Formula  Symmetry  System  Method  Remark  Result
Co3Ge4O10(OH)2  P-1, #2  -  ML-r2SCAN+U+rVV10  -  ΔH_f -1.60 eV/atom
NaNbO3/SrTiO3 on Ba0.5Sr0.5Hf0.75Ti0.25O3(001)  -  -  an ML model of a dielectric-dependent hybrid with spin–orbit coupling  this method failed a lab check  conduction band step from NaNbO3 to SrTiO3 0.37 eV
La3Rh2In4  Cmmm, #65  Rh–La exchange defect, charge: 0  ML-r²SCAN  -  close anti-site pair energy 2.81 eV
2L-TiSe2 (SG 160)  -  -  ML-r2SCAN+rVV10  this method failed a lab check  work of separation 0.329 J/m2